All results below come from a machine-learned surrogate that estimates what the named method would give; none is a calculation or measurement. Some random noise has been added.

System: an overlayer of Nb(110) on GaN(10-10) with C at 8.4 atoms per nm² at the buried interface (remark: not checked against measurements); functional: ML-estimated r²SCAN; relaxed adhesion energy (work per area to split the interface, minimized over which surface keeps the impurity): about 1.7 J m-2.
The ML-estimated r2SCAN+rVV10 result for the film-substrate work of separation (including relaxation, with the impurity remaining on the surface where it is more stable) of K(110) on TaN-terminated tungsten carbide-type TaN(10-11) with a sheet density of 6.5e14 S atoms per cm² where the two meet (remark: this method has passed no lab check, and failed one on pairs that react) is 2.0 J m-2.
Result for LaOBr(001) covered first with 2.3 H atoms per square nanometre and then with Cd(0001) (remark: not checked against measurements), ML-estimated r²SCAN level, relaxed interfacial work of separation: about 0.20 J m-2.
Note on a film of Ru(0001) on B-terminated VB<sub>2</sub>(0001) with a sheet density of 7.4e14 N atoms per cm² at the interface (remark: this method has passed no lab check, and failed one on pairs that react): relaxed work of adhesion with ML-estimated r2SCAN+rVV10 is 2.39 J m-2.
The relaxed work of separation (cost per unit area of detaching the film, with the impurity on the more favourable face) that ML-estimated r2SCAN+rVV10 assigns to Ta(110) in contact with BaO(110) across an interface containing 1.09 ML of H (remark: this method failed a lab check: a work of adhesion's change between two substrates) is 0.85 J m-2.
Here the relaxed separation work (lower of the values for leaving the impurity on the film or on the substrate) for a film of Au(111) on Ti-terminated PbTiO<sub>3</sub>(100) with B at a dose of 1.4e15 cm^-2 at the interface (remark: this method failed a lab check: a work of adhesion's change between two substrates) is given by ML-estimated r2SCAN+rVV10 as 1.7 J m-2.
With ML-estimated r2SCAN+rVV10, the relaxed work of separation for the W(110)/quartz-type SiO<sub>2</sub>(0001) stack with O at 0.64 monolayer coverage between the layers (remark: this method failed a lab check: a work of adhesion's change between two substrates) is 0.4 J m-2.
Density functional theory with ML-estimated r²SCAN puts the impurity-modified work of separation for W(110) on NbB(010) with an amount of H equivalent to 0.83 ML trapped beneath the film (remark: not checked against measurements) at 3.56 J m-2.
We consider HfC(001) coated with W(110), with 8.2 atoms/nm² of Ti at the boundary (remark: this method has passed no lab check, and failed one on pairs that react), for which the ML-estimated r2SCAN+rVV10 relaxed work of adhesion is 3.3 J m-2.
For reference, the ML-estimated r2SCAN+rVV10 relaxed film-substrate work of separation for In(101) on ScPO<sub>4</sub>(100) with 10.5 atoms of Cl per square nanometre where the two meet (remark: this method failed a lab check: a work of adhesion's change between two substrates) is 0.43 J m-2.
At the ML-estimated r²SCAN level, the relaxed separation energy per unit area for Hf(0001) on Ta<sub>2</sub>C(01-11) with a sheet density of 9.6e14 C atoms per cm² where the two meet (remark: not checked against measurements) is 3.5 J m-2.
At the ML-estimated r2SCAN+rVV10 level, the relaxed work of separation for the Pt(001)/PdCoO<sub>2</sub>(01-12) interface with B at a coverage of 0.78 ML (remark: this method has passed no lab check, and failed one on pairs that react) is 2.65 J m-2.
With the ML-estimated r²SCAN functional, the relaxed separation work (lower of the values for leaving the impurity on the film or on the substrate) for B-terminated TiB<sub>2</sub>(0001) coated with La(001), with 5.3e14 Ti atoms per square centimetre at the boundary (remark: not checked against measurements) works out to 3.2 J m-2.
The relaxed work of adhesion obtained with ML-estimated r²SCAN for the Sn(100)/PtSi(111) interface after the addition of 8.3 H atoms per square nanometre (remark: not checked against measurements) is 0.4 J m-2.
The short answer is that the ML-estimated r²SCAN relaxed work of separation (cost per unit area of detaching the film, with the impurity on the more favourable face) for the Sn(100)/ZnWO<sub>4</sub>(010) interface with N at 0.30 monolayer coverage (remark: not checked against measurements) is 0.52 J m-2.
For reference, the ML-estimated r2SCAN+rVV10 work of separation after relaxation for Os(0001) on ZrO2-terminated BaZrO<sub>3</sub>(001) with N at 0.82 monolayer coverage between them (remark: this method failed a lab check: a work of adhesion's change between two substrates) is 0.4 J m-2.
For a film of Ga(010) on rutile-type TiO<sub>2</sub>(110) with F at 10.5 atoms per nm² at the interface (remark: this method failed a lab check: a work of adhesion's change between two substrates), the separation energy per unit area (after relaxation, impurity kept on the side that minimizes the energy) expected from ML-estimated r2SCAN+rVV10 is about 1.31 J m-2.
